Formula  Space group  System  Functional  Remark  Result
Ba3SiO  Pnma, #62  Ba/Si site exchange, charge: 0  ML-r²SCAN  -  energy cost of swapping two nearby atoms 5.35 eV
amorphous Si61Ir24Sb15 oxide  -  -  ML-r²SCAN  a learned potential made the glass  static relative permittivity εr 6.30
NbC(100) contact to ML SnS  -  -  ML-r2SCAN+rVV10 with HSE06 band edges  this method failed a lab check  n-type barrier height 0.60 eV
Ta3Sc2N7  P213, #198  calculated at 300 K  ML-r²SCAN  -  lattice thermal conductivity without isotope scattering 4.1 W/(m·K)